# Values estimated by a neural network for known or invented materials (not calculations)

* MgGeIn (P-62m): ML-r2SCAN cohesive energy (E_coh) 2.69 eV/atom
* Zr2Ti3Cu2 (R3m): ML-r2SCAN cohesive energy (E_coh) 4.77 eV/atom
* YPtAu2Ag4 (R-3m): ML-r2SCAN cohesive energy (E_coh) 3.80 eV/atom
* La2Co2In (C2/c): ML-r2SCAN cohesive energy (E_coh) 4.09 eV/atom
* Cu2Bi (P63/mmc): ML-r2SCAN cohesive energy (E_coh) 3.17 eV/atom
* Mg2Ag5S2 (Amm2): ML-r2SCAN cohesive energy (E_coh) 3.04 eV/atom
* Na2LiNpTe4 (P2/m): ML-r2SCAN cohesive energy (E_coh) 3.25 eV/atom
* Zr4V2Se3O3 (C2/c): ML-r2SCAN cohesive energy (E_coh) 6.06 eV/atom
* Ga2TaO5 (I4/m): ML-r2SCAN cohesive energy (E_coh) 5.74 eV/atom
* IrO2Ba (P-31m): ML-r2SCAN cohesive energy (E_coh) 5.44 eV/atom
* PbSe2 (I4/mcm): ML-r2SCAN cohesive energy (E_coh) 2.99 eV/atom
* Zn2TiSi (Fm-3m): ML-r²SCAN+rVV10 cohesive energy (E_coh) 3.39 eV/atom
* Mn4GeB (Pnma): ML-r2SCAN cohesive energy (E_coh) 4.00 eV/atom
* Li9As8 (Pmmm): ML-r2SCAN cohesive energy (E_coh) 2.79 eV/atom
* Mg5ScSn4Pd8 (Cmmm): ML-r2SCAN cohesive energy (E_coh) 3.91 eV/atom
* LuF3 (C2/m): ML-r2SCAN cohesive energy (E_coh) 6.07 eV/atom
* Ge2ClF3 (P212121): ML-r²SCAN+rVV10 cohesive energy (E_coh) 3.89 eV/atom
* PtCuSb (Cmce): ML-r2SCAN cohesive energy (E_coh) 4.29 eV/atom
* Ca4La6O13 (R3): ML-r²SCAN+rVV10 cohesive energy (E_coh) 6.58 eV/atom
* ordered Ga2Ge4.5Si0.5O13 (P-1): ML-r²SCAN+rVV10 cohesive energy (E_coh) 5.21 eV/atom
* Fe2NbSi (P6/mmm): ML-r2SCAN cohesive energy (E_coh) 5.42 eV/atom
* Th(HPO3)2 (P-3m1): ML-r²SCAN+rVV10 cohesive energy (E_coh) 5.67 eV/atom
* TiHfTeO6 (P-31c): ML-r²SCAN+rVV10 cohesive energy (E_coh) 6.07 eV/atom
* V3Co6N2 (Im-3m): ML-r2SCAN cohesive energy (E_coh) 5.03 eV/atom